Calculated results with some random noise added

| Formula | Space group | Case | Method | Remark | Result |
|---|---|---|---|---|---|
| monoclinic HfO2 | P21/c | nearest-neighbor pair of Lu substituting for Hf and substitutional Al on the Hf sublattice | approximate HSE06 | the host may rearrange around Al_Hf–Lu_Hf(0) | neutral binding energy 1.18 eV |
| bixbyite In2O3 | - | complex of Hf at a site normally held by In and W at a site normally held by In at nearest-neighbour separation | approximate HSE06 | Hf_In–W_In(+4) may not be converged | binding energy of the complex formed via Hf_In(+1) + W_In(+3) → Hf_In–W_In(+4) -1.2 eV |